Estimates for ideal, clean interfaces

Fm-3m Pt(100) grown on P-4m2 InGaAs2(100) [zincblende (110)]
functional: ML-r²SCAN+rVV10
remark: this method failed a lab check: work of separation
ideal work of separation: 3.05 J/m2

Pm-3n W(110) on P21/m HfTe3(001)
functional: ML-r²SCAN+rVV10
ideal work of separation: 2.07 J/m2

I4_1/amd YSi2(001) grown on R32 Ni3Se2(10-11)
functional: ML-r²SCAN+rVV10
ideal work of separation: 1.31 J/m2

Pm-3m VIr3(100) grown on Pnnm PtO2(100)
functional: ML-r²SCAN+rVV10
remark: this method failed a lab check: work of separation
ideal work of separation: 5.06 J/m2

C2/m Ti8Se3(20-1) grown on Fm-3m Co2MnSi(110)
functional: ML-r²SCAN+rVV10
ideal work of separation: 3.83 J/m2

P4/mmm CoPt(100) grown on P-3m1 Ag2F(01-11)
functional: ML-r²SCAN+rVV10
ideal work of separation: 2.07 J/m2

Fm-3m Th(111) grown on Ibam V6Si5(011)
functional: ML-r²SCAN+rVV10
ideal work of separation: 2.97 J/m2

P6/mmm ZrB2(11-20) grown on Pna2_1 CdP2(100)
functional: ML-r²SCAN+rVV10
remark: this method failed a lab check: work of separation
ideal work of separation: 1.86 J/m2